These calculated values have been blurred a little, so none is exact

Formula, Space group, System, Method, Remark, Result
zinc(II) oxide, -, Sn–vacancy complex (SnZn–VZn), approximate HSE06, -, complex binding energy (energy cost of separating the pair) for Sn_Zn^{+2} + V_Zn^{-1} ⇌ (Sn_Zn-V_Zn)^{+1} 1.28 eV
monoclinic zirconium oxide, "P21/c, #14", Ca–Cl complex (CaZr–ClO), approximate HSE06, the host may rearrange around Ca_Zr–Cl_O(+3); Ca_Zr–Cl_O(+3) may not be converged; the host may rearrange around Ca_Zr(0); the host may rearrange around Cl_O(+3), complex binding energy (energy cost of separating the pair) for Ca_Zr^{0} + Cl_O^{+3} ⇌ (Ca_Zr-Cl_O)^{+3} 0.9 eV
4H-carborundum, -, Al–B complex (AlSi–BC), approximate HSE06, -, complex binding energy (energy cost of separating the pair) for neutral pair from neutral constituents 0.41 eV
indium gallium zinc oxide, "P2/m, #10", "Li–Si complex (LiZn–SiGa), alloy in an ordered configuration", approximate HSE06, -, complex binding energy (energy cost of separating the pair) for Li_Zn^{-1} + Si_Ga^{+1} ⇌ (Li_Zn-Si_Ga)^{0} 0.23 eV
argutite (germanium oxide), -, Al–Al complex (AlGe–AlGe), approximate HSE06, -, complex binding energy (energy cost of separating the pair) for Al_Ge^{-1} + Al_Ge^{0} ⇌ (Al_Ge-Al_Ge)^{-1} 0.06 eV
α-aluminium oxide, -, Cl–Cl complex (ClO–ClO), approximate HSE06, -, complex binding energy (energy cost of separating the pair) for neutral pair from neutral constituents 2.56 eV
zinc(II) selenide, -, Al–H complex (Al_Zn–H_i), approximate HSE06, -, complex binding energy (energy cost of separating the pair) for Al_Zn^{+1} + H_i^{+1} ⇌ (Al_Zn-H_i)^{+2} 0 eV
ordered Hf0.5Zr0.5O2, "Pc, #7", "La–Y complex (LaZr–YHf), alloy in an ordered configuration", approximate HSE06, the host may rearrange around La_Zr–Y_Hf(+1); the host may rearrange around La_Zr(+1), complex binding energy (energy cost of separating the pair) for La_Zr^{+1} + Y_Hf^{0} ⇌ (La_Zr-Y_Hf)^{+1} 0.77 eV
hafnium dioxide, "Pca21, #29", Sc–Ta complex (ScHf–TaHf), approximate HSE06, -, complex binding energy (energy cost of separating the pair) for neutral pair from neutral constituents 4.02 eV
α-quartz SiO2, P3221, P on Si's site next to interstitial O, approximate HSE06, -, complex binding energy (energy cost of separating the pair) for P_Si^{+1} + O_i^{-1} ⇌ (P_Si-O_i)^{0} 1.56 eV
disilicon dinitride oxide, "Cmc21, #36", F–O complex (FO–ON), approximate HSE06, -, complex binding energy (energy cost of separating the pair) for Fermi energy at the valence band edge -0.72 eV
beta-gallia, -, N–H complex (N_O–H_i), approximate HSE06, -, complex binding energy (energy cost of separating the pair) for neutral pair from neutral constituents 3.58 eV
elemental silicon, -, In–In complex (InSi–InSi), approximate HSE06, -, complex binding energy (energy cost of separating the pair) for In_Si^{0} + In_Si^{0} ⇌ (In_Si-In_Si)^{0} 1.15 eV
diamond-cubic Ge, Fd-3m, vacancy of Ge next to interstitial Li, approximate HSE06, the atom fills the vacancy, complex binding energy (energy cost of separating the pair) for V_Ge^{-4} + Li_i^{+1} ⇌ (V_Ge-Li_i)^{-3} 1.76 eV
magnesia, -, Al–B complex (AlMg–BMg), approximate HSE06, Al_Mg–B_Mg can rearrange into a lower defect, complex binding energy (energy cost of separating the pair) for Al_Mg^{+1} + B_Mg^{+1} ⇌ (Al_Mg-B_Mg)^{+2} -0.04 eV
bixbyite indium sesquioxide, "Ia-3, #206", F–N complex (FO–NO), approximate HSE06, -, complex binding energy (energy cost of separating the pair) for neutral pair from neutral constituents 1 eV
cubic Y2O3, Ia-3, F on O's site next to Zr on Y's site, approximate HSE06, -, complex binding energy (energy cost of separating the pair) for F_O^{0} + Zr_Y^{+1} ⇌ (F_O-Zr_Y)^{+1} -0.11 eV
zinc-blende GaAs, F-43m, Be on Ga's site next to a vacancy of Ga, approximate HSE06, Be_Ga–v_Ga can rearrange into a lower defect; v_Ga can rearrange into a lower defect, complex binding energy (energy cost of separating the pair) for Be_Ga^{-1} + V_Ga^{-1} ⇌ (Be_Ga-V_Ga)^{-2} -0.19 eV
2H-MoS2, P63/mmc, F on S's site next to Ta on Mo's site, approximate HSE06, -, complex binding energy (energy cost of separating the pair) for F_S^{+1} + Ta_Mo^{-1} ⇌ (F_S-Ta_Mo)^{0} 0.31 eV
cubic diamond (carbon), -, Mg–S complex (MgC–SC), approximate HSE06, -, complex binding energy (energy cost of separating the pair) for neutral pair from neutral constituents 7.86 eV
β-trisilicon tetranitride, -, Ge–Mg complex (GeSi–MgSi), approximate HSE06, Ge_Si–Mg_Si(-4) has rearranged away from the named sites; some electrons of Ge_Si–Mg_Si(-4) may be the host's own; Ge_Si–Mg_Si(-4) may not be converged, complex binding energy (energy cost of separating the pair) for Ge_Si^{-2} + Mg_Si^{-2} ⇌ (Ge_Si-Mg_Si)^{-4} -1.18 eV
rutile SnO2, P42/mnm, Zn on Sn's site next to interstitial H, approximate HSE06, -, complex binding energy (energy cost of separating the pair) for Zn_Sn^{-1} + H_i^{+1} ⇌ (Zn_Sn-H_i)^{0} 1 eV
wurtzite AlN, P63mc, Li on Al's site next to O on N's site, approximate HSE06, -, complex binding energy (energy cost of separating the pair) for Li_Al^{-2} + O_N^{+1} ⇌ (Li_Al-O_N)^{-1} 2.13 eV
gallium(III) nitride, -, Li–Si complex (LiGa–SiGa), approximate HSE06, -, complex binding energy (energy cost of separating the pair) for Li_Ga^{-1} + Si_Ga^{+1} ⇌ (Li_Ga-Si_Ga)^{0} 0.94 eV
CuAu-I ordered In0.5Ga0.5As, -, "Te–vacancy complex (TeAs–VGa), alloy in an ordered configuration", approximate HSE06, v_Ga can rearrange into a lower defect, complex binding energy (energy cost of separating the pair) for Te_As^{+1} + V_Ga^{-3} ⇌ (Te_As-V_Ga)^{-2} 0.94 eV
hafnon (hafnium orthosilicate), -, B–B complex (BSi–BSi), approximate HSE06, -, complex binding energy (energy cost of separating the pair) for B_Si^{-1} + B_Si^{-1} ⇌ (B_Si-B_Si)^{-2} -0.37 eV